Machine-learning estimates, not calculations

[ML-HSE06] quartz (SiO2) (P3_221), silicon vacancy defect paired with zinc replacing silicon: pair binding energy for neutral defects (energy cost of separating the pair) = 2.68 eV
[ML-estimated HSE06] 3C-SiC (F-43m), Al on Si's site next to interstitial O: pair binding energy for Al_{Si} (q = -1) + O_{i} (q = +1) -> (Al_{Si}–O_{i}) (q = 0) (energy cost of separating the pair) = 1.04 eV
[ML-estimated HSE06] o-HfO2 (Pca2_1), tantalum replacing hafnium paired with scandium replacing hafnium: pair binding energy for Sc_{Hf} (q = -1) + Ta_{Hf} (q = -5) -> (Sc_{Hf}–Ta_{Hf}) (q = -6) (energy cost of separating the pair) = -0.54 eV
[ML-estimated HSE06] ZnGaInO4 (P2/m), titanium replacing gallium paired with hafnium replacing indium, an ordered alloy: pair binding energy for Hf_{In} (q = +1) + Ti_{Ga} (q = +1) -> (Hf_{In}–Ti_{Ga}) (q = +2) (energy cost of separating the pair) = -0.12 eV
[ML-HSE06] cubic diamond (C), vanadium at an interstitial site paired with the vacancy: pair binding energy for Fermi level in the middle of the gap (energy cost of separating the pair) = 7.56 eV
[ML-predicted HSE06] zinc-blende SiGe (F-43m), Sb on Ge's site next to interstitial F, an ordered alloy: pair binding energy for Fermi level in the middle of the gap (energy cost of separating the pair) = 0.45 eV
[ML-predicted HSE06] cubic GaAs, nitrogen at an interstitial site paired with lithium at an interstitial site: pair binding energy for Li_{i} (q = +1) + N_{i} (q = 0) -> (Li_{i}–N_{i}) (q = +1) (energy cost of separating the pair) = 0.38 eV
[estimated HSE06] hexagonal La2O3 (P-3m1), lanthanum vacancy defect paired with sulfur replacing oxygen: pair binding energy for S_{O} (q = +2) + Vac_{La} (q = -3) -> (S_{O}–Vac_{La}) (q = -1) (energy cost of separating the pair) = 2.45 eV
[estimated HSE06] zincblende CdTe, chromium at an interstitial site paired with iodine replacing tellurium: pair binding energy for Fermi level at the conduction band minimum (energy cost of separating the pair) = 0.23 eV
[ML-predicted HSE06] cassiterite (SnO2), manganese at an interstitial site paired with hafnium replacing tin: pair binding energy for Fermi level in the middle of the gap (energy cost of separating the pair) = 0.28 eV
[estimated HSE06] B1 MgO, niobium replacing magnesium paired with hafnium replacing magnesium: pair binding energy for Hf_{Mg} (q = 0) + Nb_{Mg} (q = 0) + e⁻ -> (Hf_{Mg}–Nb_{Mg}) (q = -1) (energy cost of separating the pair) = 0.98 eV
[ML-HSE06] sinoite (Si2N2O), zirconium replacing silicon paired with silicon on the oxygen site: pair binding energy for Si_{O} (q = +1) + Zr_{Si} (q = 0) -> (Si_{O}–Zr_{Si}) (q = +1) (energy cost of separating the pair) = 1.37 eV
[ML-predicted HSE06] Si-I, oxygen at an interstitial site paired with cobalt at an interstitial site: pair binding energy for neutral defects (energy cost of separating the pair) = 0.39 eV
[estimated HSE06] rhombohedral AlLaO3, hydrogen at an interstitial site paired with iron replacing aluminum: pair binding energy for Fe_{Al} (q = +2) + H_{i} (q = +1) -> (Fe_{Al}–H_{i}) (q = +3) (energy cost of separating the pair) = -0.21 eV
[estimated HSE06] α-quartz GeO2 (P3121), Ga on Ge's site next to interstitial Mn: pair binding energy for Fermi level at the conduction band minimum (energy cost of separating the pair) = 0.12 eV
[ML-HSE06] Cu2O (Pn-3m), molybdenum replacing copper paired with silver replacing copper: pair binding energy for neutral defects (energy cost of separating the pair) = 0.09 eV
[ML-HSE06] β-Ga2O3 (C2/m), gallium self-interstitial paired with an oxygen vacancy defect: pair binding energy for Fermi level at the host's own trapped hole's level (energy cost of separating the pair) = -1.46 eV
[ML-HSE06] m-ZrO2, yttrium replacing zirconium paired with phosphorus replacing oxygen: pair binding energy for P_{O} (q = +7) + Y_{Zr} (q = -1) -> (P_{O}–Y_{Zr}) (q = +6) (energy cost of separating the pair) = 1.62 eV
[ML-estimated HSE06] tetragonal TiSrO3 (I4/mcm), iron replacing strontium paired with fluorine replacing oxygen: pair binding energy for neutral defects (energy cost of separating the pair) = 0.47 eV
[estimated HSE06] cubic In2O3, scandium replacing indium paired with carbon replacing oxygen: pair binding energy for C_{O} (q = +4) + Sc_{In} (q = 0) -> (C_{O}–Sc_{In}) (q = +4) (energy cost of separating the pair) = 0.16 eV
[surrogate HSE06] α-Ge, lithium at an interstitial site paired with substitutional arsenic: pair binding energy for As_{Ge} (q = +1) + Li_{i} (q = +1) -> (As_{Ge}–Li_{i}) (q = +2) (energy cost of separating the pair) = -0.33 eV
[ML-estimated HSE06] wurtzite AlN, phosphorus replacing aluminum paired with calcium replacing aluminum: pair binding energy for Ca_{Al} (q = -1) + P_{Al} (q = 0) -> (Ca_{Al}–P_{Al}) (q = -1) (energy cost of separating the pair) = 0.51 eV
[ML-estimated HSE06] beta-Si3N4, oxygen replacing nitrogen paired with calcium replacing silicon: pair binding energy for Ca_{Si} (q = -1) + O_{N} (q = +1) -> (Ca_{Si}–O_{N}) (q = 0) (energy cost of separating the pair) = 2.2 eV
[estimated HSE06] wurtzite GaN (P6_3mc), sodium at an interstitial site paired with sulfur replacing nitrogen: pair binding energy for S_{N} (q = +1) + Na_{i} (q = +1) -> (S_{N}–Na_{i}) (q = +2) (energy cost of separating the pair) = -0.42 eV
[ML-HSE06] α-Al2O3 (R-3c), O on Al's site next to interstitial Co: pair binding energy for Fermi level at the conduction band minimum (energy cost of separating the pair) = 3.12 eV
[estimated HSE06] zincblende GaP, zirconium replacing gallium paired with barium replacing gallium: pair binding energy for Fermi level in the middle of the gap (energy cost of separating the pair) = 0.52 eV
[ML-predicted HSE06] cubic Sc2O3, zirconium replacing scandium paired with titanium replacing scandium: pair binding energy for Ti_{Sc} (q = 0) + Zr_{Sc} (q = +1) -> (Ti_{Sc}–Zr_{Sc}) (q = +1) (energy cost of separating the pair) = 0.09 eV
[ML-estimated HSE06] wurtzite BeO (P63mc), Mg on Be's site next to interstitial N: pair binding energy for Mg_{Be} (q = 0) + N_{i} (q = -1) -> (Mg_{Be}–N_{i}) (q = -1) (energy cost of separating the pair) = 0.54 eV
[ML-predicted HSE06] α-SnO, fluorine at an interstitial site paired with beryllium replacing tin: pair binding energy for neutral defects (energy cost of separating the pair) = 0.67 eV
[estimated HSE06] molybdenite (MoS2) (P6_3/mmc), cobalt at an interstitial site paired with zirconium replacing molybdenum: pair binding energy for Zr_{Mo} (q = -2) + Co_{i} (q = +1) -> (Zr_{Mo}–Co_{i}) (q = -1) (energy cost of separating the pair) = 0.98 eV
[ML-estimated HSE06] CaF2 (Fm-3m), As on Ca's site next to Ba on Ca's site: pair binding energy for Fermi level at the conduction band minimum (energy cost of separating the pair) = 0.44 eV
[surrogate HSE06] zincblende InP (F-43m), zirconium replacing indium paired with silicon replacing indium: pair binding energy for Si_{In} (q = +1) + Zr_{In} (q = +1) -> (Si_{In}–Zr_{In}) (q = +2) (energy cost of separating the pair) = -0.28 eV